Estimated by a model fitted to DFT

cubic LaSn3(100)/cubic ScAuSn(100) interface by ML-estimated r2SCAN+rVV10 (remark: this method failed a lab check: work of separation) => work of separation 2.06 J/m²
R-3c IrF3(0001) on Pn-3m SiC2N4(111) by ML-estimated r2SCAN+rVV10 => work of separation 1.57 J/m²
cubic SrMg(100)/hexagonal NbAu2(11-20) interface by ML-estimated r2SCAN+rVV10 => work of separation 2.77 J/m²
Sn(100) on LaInO3(010) (orthorhombic perovskite structure) by ML-estimated r2SCAN+rVV10 (remark: this method failed a lab check: a work of adhesion's change between two substrates) => work of separation 1.66 J/m²
hexagonal CaAgP(10-10)/monoclinic As2Te3(001) interface by ML-estimated r2SCAN+rVV10 => work of separation 1.14 J/m²
cubic MgAg(111)/hexagonal Sc2O2S(0001) interface by ML-estimated r2SCAN+rVV10 (remark: this method failed a lab check: work of separation) => work of separation 0.82 J/m²
CuZn(110) on LaScO3(100) (orthorhombic perovskite structure) by ML-estimated r2SCAN+rVV10 (remark: this method failed a lab check: a work of adhesion's change between two substrates) => work of separation 1.06 J/m²
trigonal Ta2C(0001)/4H SiC(0001)A interface by ML-estimated r2SCAN+rVV10 (remark: this method failed a lab check: work of separation) => work of separation 5.39 J/m²
I4/m Ti4O5(100) on Cmcm Nb2B3(010) by ML-estimated r2SCAN+rVV10 => work of separation 2.92 J/m²
tetragonal NbTe4(100)/tetragonal Ta4N5(100) interface by ML-estimated r2SCAN+rVV10 => work of separation 1.42 J/m²
trigonal Ge2Sb2Te5(0001)/trigonal GeO2(10-10) interface by ML-estimated r2SCAN+rVV10 => work of separation 0.61 J/m²
Ga(010) on RuO2(100) (rutile structure) by ML-estimated r2SCAN+rVV10 (remark: this method has passed no lab check, and failed one on pairs that react) => work of separation 2.55 J/m²
hexagonal Hf5Ge3(10-10)/CsCl-type TiRe(110) interface by ML-estimated r2SCAN+rVV10 => work of separation 4.98 J/m²
A15 W(100)/orthorhombic FeB(210) interface by ML-estimated r2SCAN+rVV10 => work of separation 4.68 J/m²
Ni(111) deposited on orthorhombic perovskite-type LaGaO3(100) by ML-estimated r2SCAN+rVV10 (remark: this method failed a lab check: a work of adhesion's change between two substrates) => work of separation 1.68 J/m²
P63/mmc Pt2Si3(0001) on Fm-3m Na2S(111) by ML-estimated r2SCAN+rVV10 (remark: this method failed a lab check: work of separation) => work of separation 0.7 J/m²
Pm-3m TmAu(100) on C2/m CoGe(001) by ML-estimated r2SCAN+rVV10 => work of separation 3.65 J/m²
monoclinic Ba2ZnO3(001)/cubic AlAs(100) interface by ML-estimated r2SCAN+rVV10 => work of separation 1.48 J/m²
cubic HfB12(110)/tetragonal InGaAs2(100) [zincblende (110)] interface by ML-estimated r2SCAN+rVV10 (remark: this method failed a lab check: work of separation) => work of separation 2.11 J/m²
hexagonal Hf5Ge3(10-10)/CsCl-type TbMg(100) interface by ML-estimated r2SCAN+rVV10 => work of separation 2.93 J/m²
Cu3Au-type HfIr3(100)/hexagonal Mg(0001) interface by ML-estimated r2SCAN+rVV10 => work of separation 4.12 J/m²
R3m NiS(10-11) on P212121 BaGeO3(001) by ML-estimated r2SCAN+rVV10 (remark: this method failed a lab check: work of separation) => work of separation 0.84 J/m²
tetragonal YSi2(101)/hexagonal CaP(10-10) interface by ML-estimated r2SCAN+rVV10 (remark: this method failed a lab check: work of separation) => work of separation 1.75 J/m²
cubic LaMg(110)/tetragonal LaCuOS(102) interface by ML-estimated r2SCAN+rVV10 (remark: this method failed a lab check: work of separation) => work of separation 1.44 J/m²
Zr(0001) deposited on calcium hexaboride-type YB6(111) by ML-estimated r2SCAN+rVV10 (remark: this method has passed no lab check, and failed one on pairs that react) => work of separation 3.3 J/m²
α-GaF3(10-14)/orthorhombic ThS2(011) interface by ML-estimated r2SCAN+rVV10 => work of separation 1.64 J/m²
body-centered cubic V(110)/tetragonal Co2B(211) interface by ML-estimated r2SCAN+rVV10 => work of separation 5.91 J/m²
trigonal Ta2C(0001)/CsCl-type TiTc(100) interface by ML-estimated r2SCAN+rVV10 => work of separation 5.62 J/m²
Im-3m Mo(110) on Fm-3m Ca(100) by ML-estimated r2SCAN+rVV10 => work of separation 2.25 J/m²
TaN(11-20) (P-62m)/tetragonal TiAlN2(110) [rock salt (100)] interface by ML-estimated r2SCAN+rVV10 => work of separation 3.46 J/m²
orthorhombic HfSi(110)/hexagonal Pt2Ge(10-10) interface by ML-estimated r2SCAN+rVV10 => work of separation 3.59 J/m²
orthorhombic BaAg2(011)/MAX-phase V2GaC(10-10) interface by ML-estimated r2SCAN+rVV10 => work of separation 1.14 J/m²